Estimated by a model fitted to DFT

compound & functional & remark & result \\
\hline
ScAl$_3$(110) with a Ta$_2$B(211) overlayer & ML-estimated r2SCAN+rVV10 & - & separation work 3.38 J m⁻² \\
SiO$_2$(101) [P4$_1$2$_1$2] with a NdGa$_2$(0001) overlayer & ML-estimated r2SCAN+rVV10 & this method failed a lab check: work of separation & separation work 2.78 J m⁻² \\
MoGe$_2$(001) with a Mo$_2$GaC(10$\bar{1}$2) overlayer & ML-estimated r2SCAN+rVV10 & - & separation work 3.09 J m⁻² \\
CaF$_2$(111)/Rh(111) interface & ML-estimated r2SCAN+rVV10 & this method failed a lab check: a work of adhesion's change between two substrates & ideal work of separation (W$_{sep}$) 0.56 J m⁻² \\
KSmS$_2$(10$\bar{1}$4) with a SrS$_2$(112) overlayer & ML-estimated r2SCAN+rVV10 & - & separation work 0.6 J m⁻² \\
V$_2$GaC(0001) with an Ir$_3$Ge$_7$(110) overlayer & ML-estimated r2SCAN+rVV10 & - & separation work 4.12 J m⁻² \\
P63/mmc Zr(0001) on P63mc ZnO(11-20) & ML-estimated r2SCAN+rVV10 & this method failed a lab check: work of separation & separation work 3.35 J m⁻² \\
BiAlO$_3$(11$\bar{2}$0) with a Mo$_2$GaC(0001) overlayer & ML-estimated r2SCAN+rVV10 & this method failed a lab check: work of separation & separation work 3.16 J m⁻² \\
LuNbO$_4$(110) with a BaPd(010) overlayer & ML-estimated r2SCAN+rVV10 & this method failed a lab check: work of separation & separation work 1.15 J m⁻² \\
β-Co(110) with a TbHg(111) overlayer & ML-estimated r2SCAN+rVV10 & - & separation work 3.37 J m⁻² \\
P63/mmc C(0001) on Im-3m Li(110) & ML-estimated r2SCAN+rVV10 & - & separation work 0.91 J m⁻² \\
Fddd Sc2S3(001) on R-3m RbLuSe2(10-14) & ML-estimated r2SCAN+rVV10 & - & separation work 0.6 J m⁻² \\
MgBe$_2$N$_2$(0001) with a Ti$_3$AlC$_2$(0001) overlayer & ML-estimated r2SCAN+rVV10 & this method failed a lab check: work of separation & separation work 3.35 J m⁻² \\
FeAs$_2$(101) with a ScAl$_3$(100) overlayer & ML-estimated r2SCAN+rVV10 & this method failed a lab check: work of separation & separation work 2.78 J m⁻² \\
I4/mcm W5Si3(100) on Fm-3m HfC(100) & ML-estimated r2SCAN+rVV10 & - & separation work 2 J m⁻² \\
ZnTe(110) with an AgGaSe$_2$(101) overlayer & ML-estimated r2SCAN+rVV10 & - & separation work 0.28 J m⁻² \\
Im-3m Mo(100) on R-3m Bi3Se4(0001) & ML-estimated r2SCAN+rVV10 & - & separation work 3.08 J m⁻² \\
Rb$_2$S$_3$(100) with a cubic ZnS(110) overlayer & ML-estimated r2SCAN+rVV10 & - & separation work 0.59 J m⁻² \\
W(110) on Na2O(111) (antifluorite structure) & ML-estimated r2SCAN+rVV10 & this method failed a lab check: a work of adhesion's change between two substrates & ideal work of separation (W$_{sep}$) 0.53 J m⁻² \\
Dy$_2$O$_2$Te(102) with a Fe(110) overlayer & ML-estimated r2SCAN+rVV10 & this method failed a lab check: work of separation & separation work 1.63 J m⁻² \\
Al$_2$SiO$_5$(101)/TiAl(101) interface & ML-estimated r2SCAN+rVV10 & this method failed a lab check: a work of adhesion's change between two substrates & ideal work of separation (W$_{sep}$) 1.22 J m⁻² \\
Bi$_2$O$_3$($\bar{1}$01)/In(101) interface & ML-estimated r2SCAN+rVV10 & this method failed a lab check: a work of adhesion's change between two substrates & ideal work of separation (W$_{sep}$) 0.63 J m⁻² \\
YGa$_2$(10$\bar{1}$1) with a MoB$_2$(10$\bar{1}$4) overlayer & ML-estimated r2SCAN+rVV10 & - & separation work 2.8 J m⁻² \\
VTc(111) with a Nd(0001) overlayer & ML-estimated r2SCAN+rVV10 & - & separation work 3.54 J m⁻² \\